Calculated results with some random noise added

Formula  Space group  Case  Method  Remark  Result
germanium  -  extra, interstitial O atom beside the Ge vacancy  approximate HSE06  -  binding energy (positive if they attract) (between neutral defects) 1.24 eV
α-Al2O3  R-3c  C at an O site next to an extra, interstitial Cu atom  approximate HSE06  a level of C_O–Cu_i may be missing  fixed-charge binding energy (q = -1) 2.5 eV
bixbyite In2O3  -  complex of germanium on the indium site and silicon in place of one indium atom  approximate HSE06  -  binding energy in the neutral charge state -0.09 eV
C-type Sc2O3  -  Al_Sc-Mg_Sc pair  approximate HSE06  the host may rearrange around Al_Sc–Mg_Sc(+1); the host may rearrange around Mg_Sc(+1)  defect-pair binding energy for Al_Sc(0) + Mg_Sc(+1) → Al_Sc–Mg_Sc(+1) 0.17 eV
zinc-blende GaAs  F-43m  Sn substituting for Ga beside an O atom occupying an As site  approximate HSE06  the host may rearrange around O_As(-1)  defect-pair binding energy for O_As(-1) + Sn_Ga(+1) → O_As–Sn_Ga(0) 1.11 eV
rhombohedral LaAlO3  R-3c  substitutional N on the O site next to N on the O sublattice  approximate HSE06  -  association energy for N_O(-1) + N_O(-1) → N_O–N_O(-2) -0.2 eV
monoclinic HfO2  P21/c  Y_Hf-F_i pair  approximate HSE06  the host may rearrange around Y_Hf–F_i(-1); Y_Hf–F_i can rearrange into a lower defect; the host may rearrange around F_i(0); F_i can rearrange into a lower defect  fixed-charge binding energy for Y_Hf(-1) + F_i(0) → Y_Hf–F_i(-1) 0.47 eV
β-Ga2O3  -  Hf occupying one Ga site immediately neighbouring the Cl_O substitutional defect  approximate HSE06  -  binding energy for all-neutral constituents -0.55 eV
bixbyite Y2O3  -  Si substituting for Y beside Si on the Y site  approximate HSE06  the host may rearrange around Si_Y–Si_Y(0)  binding energy for all-neutral constituents 1.14 eV
wurtzite GaN  P63mc  substitutional S on the N site directly beside a single Fe atom replacing Ga  approximate HSE06  -  binding energy (positive if they attract) (between neutral defects) 0.97 eV
zinc-blende BAs  -  C at an As site paired with C at an As site  approximate HSE06  -  complex binding energy for total charge -2 -0.92 eV
Hf0.5Zr0.5O2 in hafnia's polar orthorhombic form, with Hf and Zr in alternate (001) planes  -  N on O's site next to Ti on Hf's site  approximate HSE06  the host may rearrange around N_O–Ti_Hf(+5); the host may rearrange around N_O(+7); N_O(+7) may not be converged; the host may rearrange around Ti_Hf(+2)  binding energy evaluated at the host's own trapped hole's level 0.71 eV
cubic BN  -  O at a N site beside C in place of one B atom  approximate HSE06  C_B–O_N(-3) has rearranged away from the named sites; some electrons of C_B–O_N(-3) may be the host's own  binding energy (positive if they attract) (Fermi level at the conduction band's bottom) 2.35 eV
4H-SiC  P63mc  Si on C's site next to Si on C's site  approximate HSE06  -  binding energy associated with Si_C(0) + Si_C(+1) → Si_C–Si_C(+1) 0.7 eV
wurtzite ZnO  -  complex of a Mg_Zn substitution and a sulfur atom occupying an oxygen site  approximate HSE06  -  binding energy (positive if they attract) (Mg_Zn(0) + S_O(0) → Mg_Zn–S_O(0)) -0.46 eV
monoclinic ZrO2  -  C_O-Ca_Zr complex  approximate HSE06  -  binding energy (attraction positive) for C_O(-2) + Ca_Zr(-2) → C_O–Ca_Zr(-4) -1.44 eV
2H-WS2  P63/mmc  interstitial H immediately neighbouring the Nb-on-W substitution  approximate HSE06  -  binding energy for all-neutral constituents 1.73 eV
wurtzite AlN  P63mc  beryllium at an aluminum site paired with calcium on the aluminum site  approximate HSE06  the host may rearrange around Be_Al–Ca_Al(+1)  pair binding energy at total charge +1 0.98 eV
cubic diamond (C)  -  B_C-H_i complex  approximate HSE06  -  binding energy (positive if they attract) (B_C(-1) + H_i(0) → B_C–H_i(-1)) 0.06 eV
silicon  -  nearest-neighbor pair of the Si vacancy and In substituting for Si  approximate HSE06  -  neutral binding energy 2.16 eV
rutile TiO2  -  gallium atom occupying a titanium site next to a hydrogen interstitial  approximate HSE06  sensitive to the host's soft mode  defect-pair binding energy for Ga_Ti(-1) + H_i(+1) → Ga_Ti–H_i(0) -0.03 eV
hafnon (HfSiO4)  -  V_O-V_O pair  approximate HSE06  -  stabilization energy of the pair in v_O(0) + v_O(+2) → v_O–v_O(+2) 1.4 eV
low quartz (SiO2)  -  complex of a N_O substitution and substitutional N on the O sublattice  approximate HSE06  -  binding energy (positive if they attract) (N_O(-1) + N_O(0) → N_O–N_O(-1)) 0.43 eV
rutile SnO2  -  complex of an In_Sn substitution and In in place of one Sn atom  approximate HSE06  -  equilibrium binding energy at mid-gap -0.31 eV
InGaZnO4  P2/m  nearest-neighbour configuration of Al substituting for Ga and a vacancy on the Ga sublattice, an ordered alloy  approximate HSE06  the host may rearrange around Al_Ga–v_Ga(0); Al_Ga–v_Ga can rearrange into a lower defect; the host may rearrange around v_Ga(0); v_Ga can rearrange into a lower defect  binding energy (positive if they attract) (Fermi level at the valence band's top) -0.14 eV
rock-salt MgO  -  B on Mg's site next to a vacancy of Mg  approximate HSE06  -  charge-neutral pair binding energy 6.11 eV
tetragonal GeO2  -  substitutional Si on the Ge site immediately neighbouring the N-on-O substitution  approximate HSE06  -  pair binding energy (N_O(0) + Si_Ge(0) → N_O–Si_Ge(0)) -0.5 eV
molybdenite (MoS2)  P63/mmc  N on S's site next to Re on Mo's site  approximate HSE06  the donor level of Re_Mo is probably too deep  energy lowering upon pairing, N_S(-1) + Re_Mo(+1) → N_S–Re_Mo(0) 0.24 eV
beta-Si3N4  -  C on the Si site next to C at a Si site  approximate HSE06  -  defect-pair binding energy for C_Si(0) + C_Si(+1) → C_Si–C_Si(+1) 0.98 eV